Surrogate-model predictions

- LaRh2 (110) (Fd-3m)/ThNi2 (10-11) (P6/mmm) interface: ML-predicted r2SCAN+rVV10 W_sep 3.4 J m⁻²
- Fm-3m Na2Te(110) on P2/c YTaO4(010): ML-predicted r2SCAN+rVV10 W_sep 0.5 J m⁻²
- Mo (100) (Im-3m)/RuO2 (100) (P42/mnm) interface: ML-predicted r2SCAN+rVV10 W_sep 4 J m⁻²
- Fd-3m LaNi2(110) on Fm-3m NbN(100): ML-predicted r2SCAN+rVV10 W_sep 2.3 J m⁻²
- R-3m As(0001) on Cmcm YGe(010): ML-predicted r2SCAN+rVV10 W_sep 1.3 J m⁻²
- Ru (10-10) (P63/mmc)/AuSn (10-11) (P63/mmc) interface: ML-predicted r2SCAN+rVV10 W_sep 3.2 J m⁻²
- Sn (110) (I41/amd)/V3Si (100) (Pm-3n) interface: ML-predicted r2SCAN+rVV10 W_sep 2.9 J m⁻²
- MoO2 (100) (P21/c)/La2Pd2O5 (110) (P42/m) interface: ML-predicted r2SCAN+rVV10 (remark: this method failed a lab check: work of separation) W_sep 1.7 J m⁻²